Within an ML model of a learned potential, a-Ti$_{0.65}$Si$_{0.35}$O$_{2}$ is found to have a ρ of 3.34 g cm⁻³.
Within an ML model of a learned potential, amorphous Al60Mg40 oxide is found to have a ρ of 2.87 g cm⁻³.